Estimated by a model fitted to DFT

We ran ML-r2SCAN+rVV10 on I4/mmm TiH2(101) on P6/mmm YGa2(11-20) and found that its work of separation is 1.91 J/m².

When an I4/mmm MoSi2(001)/Fd-3m Ca2Ta2O7(100) junction is calculated with ML-r2SCAN+rVV10 (remark: this method failed a lab check: work of separation), the work of separation is 1.16 J/m².